a-SiO₂/a-HfO₂ heterostructure with a ternary oxide interlayer of 50 cation% Ti and 50 cation% U | ML-r2SCAN (remark: a learned potential made the glass; this method failed a lab check; the HfO2 is largely crystalline) | ΔV_th: -0.208 V
a-SiO₂/a-HfO₂ heterostructure with a ternary oxide interlayer of 50 cation% Na and 50 cation% Nb | ML-r2SCAN (remark: a learned potential made the glass; this method failed a lab check; the HfO2 is largely crystalline) | ΔV_th: -1.029 V